These calculated values have been blurred a little, so none is exact.

Entry for the F interstitial at the interface between Si0.5Ge0.5 and the Ge(001) substrate (at a coverage of 0.78 × 10¹⁴ atoms cm⁻²) (remark: the alloy is an ordered stand-in): approximate DFT (r2SCAN) solute segregation energy ΔE_seg referenced to a bulk-like site in Ge = about -0.3 eV.
Estimated solute segregation energy ΔE_seg referenced to a bulk-like site in Si for substitutional Pb on Ge or Si sites at the Si0.5Ge0.5/Si(111) interface (at a coverage of 1.95 × 10¹⁴ atoms cm⁻²) (remark: the alloy is an ordered stand-in) (approximate DFT (r2SCAN)): -0.05 eV.
If you need the E(solute at interface) − E(solute in bulk In0.25Ga0.75N) for selenium substituted for nitrogen at the interface of In0.25Ga0.75N grown on GaN(0001) (at a coverage of 2.85 × 10¹⁴ atoms cm⁻²), approximate hybrid DFT (HSE06) gives -0.2 eV.
For S substituting for As or P at the In0.5Ga0.5As/InP(001) interface (at a coverage of 1.43 × 10¹⁴ atoms cm⁻²), the E(solute at interface) − E(solute in bulk In0.5Ga0.5As) at the approximate DFT (r2SCAN) level of theory is -0.1 eV.
The approximate DFT (r2SCAN) number for the E(solute at interface) − E(solute in bulk GaN) of selenium substituted for nitrogen at the interface of In0.25Ga0.75N grown on GaN(0001) (at a coverage of 2.85 × 10¹⁴ atoms cm⁻²) is about -0.5 eV.
Next is substitutional N on Ge or Si sites at the Si0.75Ge0.25/Si(001) interface (at a coverage of 1.69 × 10¹⁴ atoms cm⁻²) (remark: another sort of site lies lower; the alloy is an ordered stand-in; a nearly equal site gives another shift), where approximate hybrid DFT (HSE06) puts the solute segregation energy ΔE_seg referenced to a bulk-like site in Si at -0.1 eV.
Estimated E(solute at interface) − E(solute in bulk Al0.5Ga0.5As) for In substituting for Al or Ga at the Al0.5Ga0.5As/GaAs(001) interface (at a coverage of 0.78 × 10¹⁴ atoms cm⁻²) (approximate DFT (r2SCAN)): 0.02 eV.
Estimated E(solute at interface) − E(solute in bulk In0.25Ga0.75As) for Se in place of As at the interface of In0.25Ga0.75As on GaAs(001) (1.56×10¹⁴ per cm²) (approximate DFT (r2SCAN)): 0.10 eV.
Within approximate DFT (r2SCAN), the solute segregation energy ΔE_seg referenced to a bulk-like site in Si for Pb in place of Si at the interface of GaP on Si(001) (0.84×10¹⁴ per cm²) comes to -0.02 eV.
The E(solute at interface) − E(solute in bulk Si0.5Ge0.5) obtained with approximate hybrid DFT (HSE06) for substitutional C on Ge or Si sites at the Si0.5Ge0.5/Si(001) interface (at a coverage of 1.69 × 10¹⁴ atoms cm⁻²) (remark: the alloy is an ordered stand-in) is -0.19 eV.
Based on approximate DFT (r2SCAN), the E(solute at interface) − E(solute in bulk In0.5Ga0.5P) for Si_Al, Si_Ga or Si_In at the In0.5Al0.5P/In0.5Ga0.5P(001) interface (at a coverage of 1.55 × 10¹⁴ atoms cm⁻²) is estimated at about -0.04 eV.
The solute segregation energy ΔE_seg referenced to a bulk-like site in Si obtained with approximate hybrid DFT (HSE06) for the O interstitial at the interface between GaP and the Si(001) substrate (at a coverage of 1.69 × 10¹⁴ atoms cm⁻²) is about -0.28 eV.
The table lists the approximate DFT (r2SCAN) solute segregation energy ΔE_seg referenced to a bulk-like site in Si for interstitial Cl at the Ge/Si(111) interface (at a coverage of 1.95 × 10¹⁴ atoms cm⁻²) (remark: another sort of site lies lower) as about -0.20 eV.
For interstitial Br at the Ge/Si(110) interface (at a coverage of 1.59 × 10¹⁴ atoms cm⁻²) (remark: another sort of site lies lower), the approximate hybrid DFT (HSE06) solute segregation energy ΔE_seg referenced to a bulk-like site in Ge is -0.04 eV.
